- VRh3 (111) (Pm-3m)/BaMgF4 (010) (Cmc21) interface: ML-r²SCAN+rVV10 with HSE06 band edges (remark: this method failed a lab check) electron barrier 2.81 eV
- BaSc2S4 (Pnma): ML-r2SCAN mean lattice thermal conductivity with one isotope of each element at 300 K by the Boltzmann equation in r2SCAN 3.7 W/(m K)
- C14H18N2O5Zn (#15): ML-r²SCAN+rVV10 formation energy -0.38 eV per atom
- MoScC2 (#62): ML-r2SCAN bulk modulus 232 GPa